Estimates only: a machine-learned model predicted what each named method would give, and no value below is a calculation or measurement. Some random noise has been added.

ML-estimated r2SCAN | interstitial Fe placed at the HfZn2 (relaxed from COD 7221109)-on-Si(001) interface (remark: an idealized interface) | segregation energy (dopant energy at the best interface site minus that inside the semiconductor) | -2.3 eV
Estimated neutral-interstitial binding energy for the H interstitial attached to the MgV complex in silicon (ML-estimated HSE06): 2.2 eV.
For the bulk-to-interface transfer energy (dopant energy at the best interface site minus that in the semiconductor) for Fe at an interstitial site sitting between the C49-TiSi2 film and the SiGe(110) surface (remark: an idealized interface), the ML-estimated r2SCAN value is -2.99 eV.
ML-estimated r2SCAN puts the segregation energy (best interface site versus semiconductor bulk, negative values favour pile-up) for substitutional Be on the Si site at the Si(001) face beneath a layer of Rh2Ge (Co2Si type) (remark: an idealized interface) at -1.99 eV.
Here the neutral-pair binding energy for Ru at an interstitial site with H at a site normally held by O as its nearest neighbour in zircon, ZrSiO4 is given by ML-estimated HSE06 as 3.2 eV.
Checked the ML-estimated r2SCAN solute segregation energy (energy with the dopant at its preferred interface site less that with it in the semiconductor) for the Ru (hcp)/Si(111) interface with the Ru interstitial (remark: an idealized interface) and got -2.4 eV.
Based on ML-estimated HSE06, the pair stabilization energy (energy saved by combining two neutral defects into a neutral complex) for the first-neighbour pair formed by a single Pd atom replacing Ge and Pd on the Ge sublattice in Ge (Fd-3m) is estimated at about 0.31 eV.
For an extra B atom on the monolayer and La on the W sublattice side by side in monolayer WSe2, the binding energy (energy released when two neutral defects form a neutral pair) expected from ML-estimated HSE06 is 2.05 eV.
At the ML-estimated HSE06 level, the neutral binding energy (referenced to the two isolated neutral defects, positive if pairing is favoured) for the nearest-neighbour configuration of the F interstitial and the Br_Ge substitutional defect in SiGe is 2.5 eV.
Q: What is the ML-estimated r2SCAN+rVV10 work of separation (relaxed, with the impurity staying on whichever surface gives the lower energy) for Ta2C(01-11) (anti-CdI2 structure) covered first with 10.3 atoms/nm² of Al and then with Nb(110) (remark: this method has passed no lab check, and failed one on pairs that react)? A: about 3.60 J/m2.
